Output of a DFT surrogate for possibly hypothetical materials (not first-principles results):

Zr3Bi2P2 in R-3m
functional: ML-r2SCAN
ρλ: 26.7 ×10⁻¹⁶ Ω m²

Y8VIn2Ag4Pd in R-3m
functional: ML-r2SCAN
ρλ: 27.6 ×10⁻¹⁶ Ω m²

Mg2VCo in P4/mmm
functional: ML-r2SCAN
ρλ: 25.5 ×10⁻¹⁶ Ω m²

La2V in C2/m
functional: ML-r2SCAN
ρλ: 27.8 ×10⁻¹⁶ Ω m²

Ag5Ir2Bi in P21
functional: ML-r2SCAN
ρλ: 19.8 ×10⁻¹⁶ Ω m²

MnRhIn2 in Fm-3m
functional: ML-r2SCAN
ρλ: 12.8 ×10⁻¹⁶ Ω m²

PtAuSe4 in C2/m
functional: ML-r²SCAN+rVV10
ρλ: 19.3 ×10⁻¹⁶ Ω m²

YPt2B3 in C2/m
functional: ML-r2SCAN
ρλ: 25.2 ×10⁻¹⁶ Ω m²

Zr2HfAl in P4/mmm
functional: ML-r2SCAN
ρλ: 13.9 ×10⁻¹⁶ Ω m²

Pd6GeBi in P4/mmm
functional: ML-r2SCAN
ρλ: 19.1 ×10⁻¹⁶ Ω m²

Sr3Zr8Al12Cr2Ir3 in Cmcm
functional: ML-r2SCAN
ρλ: 35.8 ×10⁻¹⁶ Ω m²

Mg4Sc3Al2CoRu2 in P4/mmm
functional: ML-r2SCAN
ρλ: 24.7 ×10⁻¹⁶ Ω m²

LaGaP3 in I4mm
functional: ML-r2SCAN
ρλ: 22.4 ×10⁻¹⁶ Ω m²

Sr4LaSi4Au2 in I-4m2
functional: ML-r²SCAN+rVV10
ρλ: 43.3 ×10⁻¹⁶ Ω m²

W2MnGe in P4/mmm
functional: ML-r2SCAN
ρλ: 17.4 ×10⁻¹⁶ Ω m²

MgHfIrPd in I4/mmm
functional: ML-r2SCAN
ρλ: 13.7 ×10⁻¹⁶ Ω m²